Machine-learning estimates, not calculations

surrogate r²SCAN gives N_i diffusion in bixbyite Y2O3 in Ia-3, cubic (-1 charge state) a migration barrier of 1.45 eV.
surrogate HSE predicts that the Lu_Si–Cu_i center in alpha-quartz SiO2 (remark: shallow levels aren't counted) has a (1+/2+) double donor level above the valence band of 0.22 eV.
ML-HSE gives vacancy-mediated Cl diffusion on the P sublattice in zinc-blende InP in F-43m, cubic (+3 charge state) a migration barrier of 2.27 eV.
ML-predicted r²SCAN gives Ru migration by the interstitial mechanism in HfSiO4 in I41/amd (zircon-type, charge 0) a migration barrier of 0.67 eV.